According to ML-r²SCAN, Y3Ir4Tl2 (space group I4/mmm) has a minimum unscreened plasma energy over polarizations of 2.2 eV.
According to ML-r²SCAN, Au3CuLu3CaSi4 (space group Pm) has a real part of the dielectric function at 633 nm of 7.